orthorhombic Sb<sub>2</sub>Pd<sub>3</sub>Pt<sub>3</sub> in Pmmm, #47
functional: ML-r2SCAN meta-GGA
elastic constant (C11): 215 GPa

orthorhombic Pd<sub>2</sub>RhSr<sub>3</sub> in Cmmm, #65
functional: ML-r2SCAN meta-GGA
lowest plasma frequency: 3.12 eV

Na4Y3BiS8 in R-3m
functional: ML-r2SCAN shifted to the HSE06 gap + spin-orbit coupling
refractive index at 589 nm (across c): 2.66

triclinic In<sub>4</sub>Sc<sub>5</sub>S in P1, #1
functional: ML-r2SCAN+rVV10
Young's modulus: 96 GPa

Y2O2(O2) in C2/m, at 300 K
functional: ML-r2SCAN meta-GGA
heat capacity weighted anharmonic linewidth percent of frequency: 1.19

monoclinic Cr<sub>3</sub>RaO<sub>10</sub> in P2<sub>1</sub>/c, #14
functional: ML-r2SCANh
volume: 15.2 Å³ per atom

lithiophosphate-type Li<sub>3</sub>PO<sub>4</sub>(010) covered by Pt(001)
functional: ML-r2SCAN+rVV10
remark: this method failed a lab check
work of adhesion (at most twice the metal's surface energy): 0.75 J/m²

tetragonal TbMg<sub>4</sub>Si<sub>3</sub> in I4/mcm, #140
functional: ML-r2SCAN meta-GGA
remark: 4f moments left out
magnetic moment: 0.000 μB per atom

Na3LiWO5 in P21/m
functional: ML-r2SCAN meta-GGA
gap slope with pressure: 7 meV/GPa

tetragonal Sn<sub>3</sub>HfLa<sub>4</sub>Ba<sub>4</sub>Na<sub>4</sub>O<sub>24</sub> in I-42m, #121, neutral lanthanum vacancy
functional: ML-r2SCAN meta-GGA
change of the net moment by a vacancy: 0.850 μB

Ba2LaZn6 in P6/mmm
functional: ML-r2SCAN meta-GGA
formation energy with spin-orbit coupling: -0.24 eV/atom

rhombohedral Sb<sub>2</sub>TeS<sub>2</sub> in R-3m, #166
functional: ML-HSE06+D3, of the electrons alone, at long wavelengths
refractive index: 4.45

tetragonal MgCaGeSbAs in P4/mmm, #123
functional: ML-r2SCAN+rVV10
transverse sound speed: 2.32 km/s

Mn3FeS6 in R-3
functional: ML-r2SCAN+rVV10
highest plasma frequency: 1.79 eV

CsDyZnS3 in Cmcm, at 300 K
functional: ML-r2SCAN+rVV10
frequency below which heat is carried (90%): 127 cm-1

orthorhombic YLiO<sub>2</sub> in Pnma, #62
functional: ML-r2SCAN shifted to the HSE06 gap
birefringence at 589 nm: 0.044

monoclinic AgCa<sub>2</sub>AsO<sub>6</sub> in P2<sub>1</sub>/m, #11
functional: ML-r2SCAN shifted to the HSE06 gap
predicted onset above band gap: 0.181 eV

cubic Ir<sub>3</sub>Co in Pm-3m, #221
functional: ML-r2SCAN meta-GGA
states at Fermi level: 0.92 per eV per atom

Ge4SeO3 in P-1, Sb on Ge's site
functional: ML-r2SCAN+rVV10 with HSE06 band edges
remark: further charges may be stable
transition level below conduction band (+1/0): 0.45 eV

tetragonal Nb<sub>2</sub>SrK<sub>2</sub>O<sub>7</sub> in I4/mmm, #139
functional: ML-r2SCAN+rVV10
cohesive energy: 6.05 eV/atom

monoclinic CdCu<sub>2</sub>GeTeSe<sub>3</sub> in Cm, #8, at a temperature of 300 K
functional: ML-r2SCAN meta-GGA
median lifetime (heat carriers): 56 ps

BiCuSe in Pnma
functional: ML-r2SCAN+rVV10
elastic constant (C44): 18.4 GPa

tetragonal Mn<sub>3</sub>Rh<sub>3</sub>S<sub>2</sub>Ni<sub>4</sub> in P4mm, #99
functional: ML-r2SCAN meta-GGA
size of the spin polarisation at Fermi level: 16.1 %

Ca6Y9Mg2Zn9 in R-3m
functional: ML-r2SCAN meta-GGA
interband ε2 (0.5 eV): 73

Na5Pa2SbAu2O15 in P-1
functional: ML-r2SCAN meta-GGA
electron mass (along c): 3.1 m_e

hexagonal Sc<sub>2</sub>SiSe<sub>5</sub> in P6<sub>3</sub>/mmc, #194
functional: ML-HSE06 hybrid DFT
reflectance below the gap: 0.188

trigonal ZrNaCsF<sub>6</sub> in P-31c, #163
functional: ML-r2SCAN + spin-orbit coupling
conduction spin splitting coefficient α: 0.0000 eV Å

tetragonal ordered La<sub>2</sub>FeSb<sub>1.8</sub>P<sub>1.2</sub> in P4/nmm, #129
functional: ML-r2SCAN+rVV10
size of the spin polarisation at Fermi level: 1.2 %

monoclinic AgP<sub>3</sub>O<sub>8</sub> in C2/m, #12
functional: ML-r2SCAN + spin-orbit coupling
conduction spin splitting coefficient α: 0.0000 eV Å

triclinic ordered Ba<sub>1.5</sub>Sr<sub>0.5</sub>CaTeO<sub>6</sub> in P1, #1, at a temperature of 300 K
functional: ML-r2SCAN meta-GGA
four phonon percent of heat carrying phonons scattering: 24.1

orthorhombic ZnSrO<sub>2</sub> in Cmcm, #63
functional: ML-r2SCAN shifted to the HSE06 gap
birefringence at 589 nm: 0.053

trigonal ZrNa<sub>2</sub>F<sub>6</sub> in P-31m, #162, at a temperature of 300 K
functional: ML-r2SCAN meta-GGA
lattice thermal conductivity: 1.85 W/(m K)